Surrogate-model predictions

compound	theory	remark	work of separation [J m⁻²]
hexagonal Co (0001)/cubic ScPt (110) stack	surrogate r2SCAN+rVV10	-	3.26
film of Au (111) on MoC (10−11)	surrogate r2SCAN+rVV10	this method has passed no lab check, and failed one on pairs that react	2.71
orthorhombic Cu3Sn (001)/tetragonal MnO2 (101) stack	surrogate r2SCAN+rVV10	this method failed a lab check: work of separation	1.6
cubic Mo3Si (110)/orthorhombic KAs (001) stack	surrogate r2SCAN+rVV10	this method failed a lab check: work of separation	0.83
hexagonal Y5Ge3 (10-10)/tetragonal TaNi2 (001) stack	surrogate r2SCAN+rVV10	-	3.58
cubic FeRh (110)/tetragonal HfH2 (101) stack	surrogate r2SCAN+rVV10	-	3.05
film of Pb (111) on YTaO4 (010)	surrogate r2SCAN+rVV10	this method failed a lab check: a work of adhesion's change between two substrates	0.44
hexagonal Ti3SiC2 (0001)/orthorhombic Ti6Ge5 (110) stack	surrogate r2SCAN+rVV10	-	4.05